About these data: all values are estimated by a machine-learned model of the named method and are neither calculated nor measured. Some random noise has been added.

If you need the E_b (isolated defects minus complex) for neutral pair from neutral constituents for Cl on N's site next to Ni on B's site in h-BN (P63/mmc), estimated HSE gives 5.0 eV.
Modelling an overlayer of W(110) on ZrC(001) with a sheet density of 7.9e14 Mg atoms per cm² at the buried interface (remark: this method has passed no lab check, and failed one on pairs that react) with estimated r2SCAN+rVV10, one finds that the film-substrate work of separation (including relaxation, with the impurity remaining on the surface where it is more stable) is 2.37 J/m^2.
The estimated HSE value of the binding energy E_b for neutral defects (positive = bound) for Mg on Ge's site next to interstitial Cl in diamond-cubic Ge (Fd-3m) is 1.4 eV.
What does estimated r²SCAN give for the segregation energy per dopant atom of substitutional Te located at the SiGe(001)/amorphous Si0.2Ti0.8O2 boundary (remark: an idealized interface; a learned potential made the glass)? -0.7 eV.
Estimated HSE E_bind (energy cost of separating the pair) for neutral pair from neutral constituents for the Pt-N pair (Pt_i–N_O) in anatase titanium dioxide (I41/amd, #141): 3.5 eV.
Entry for an interstitial molybdenum atom paired with an interstitial platinum atom (Mo_i–Pt_i) in cubic calcium difluoride: estimated HSE association energy for neutral pair from neutral constituents (isolated defects minus complex) = 1.26 eV.
The estimated HSE number for the binding energy (drop in energy from two distant neutral defects to one neutral pair) of one Bi atom in place of a host Mo atom immediately neighbouring an adsorbed Cl atom in ML MoTe2 is 0.9 eV.
For the work of separation for the Cu(111)/MgB2(10-11) interface with B at 3.0 atoms per nm² (remark: this method has passed no lab check, and failed one on pairs that react), the estimated r2SCAN+rVV10 value is 2.7 J/m^2.
Note that the estimated r²SCAN film-substrate work of separation (including relaxation, with the impurity remaining on the surface where it is more stable) for the Ni(111)/RuO2(100) junction incorporating 3.6 atoms/nm² of S (remark: not checked against measurements) is about 0.8 J/m^2.
The table lists the estimated r²SCAN energy of segregation (dopant at the optimal interface site minus dopant in the semiconductor) for an extra Mo atom between lattice sites at the plane of contact between MgIn and Si(001) (remark: an idealized interface) as -1.5 eV.
The estimated r²SCAN number for the work of adhesion (energy per area to part the interface into relaxed surfaces, leaving the impurity where the energy is lower) of LaScO3(100) covered first with 5.5 atoms of N per square nanometre and then with NiAl(110) (remark: not checked against measurements) is 1.62 J/m^2.
What does estimated HSE give for the E_b for neutral defects (energy released on pairing) of the Ag interstitial next to the H interstitial in CuAu-I ordered GaInAs2 (P-4m2, an ordered alloy)? about 0.6 eV.
In this work, the pair binding energy (neutral defects, positive = bound) for Cl on a lattice site next to a H interstitial defect in diamond-cubic Ge (Fd-3m, cubic) at the estimated HSE level is 1.58 eV.
The estimated r2SCAN+rVV10 relaxed work of separation (cost per unit area of detaching the film, with the impurity on the more favourable face) for the Ru(0001)/YVO4(100) boundary decorated with B at a dose of 2.2e14 cm^-2 (remark: this method failed a lab check: a work of adhesion's change between two substrates) is 1.2 J/m^2.
With exchange and correlation described by estimated r2SCAN+rVV10, the work of separation (relaxed separated slabs minus the joined interface, per unit area, with the impurity on its preferred side) for the Ag(001)/TaSi2(11-21) stack with a sheet density of 2.6e14 N atoms per cm² between the layers (remark: this method has passed no lab check, and failed one on pairs that react) is 1.53 J/m^2.
What does estimated HSE give for the vacancy-dopant cluster binding energy (amount by which the neutral cluster lies below all its isolated neutral parts) of the Se2NV complex in diamond-cubic Ge (Fd-3m, cubic)? 6.3 eV.
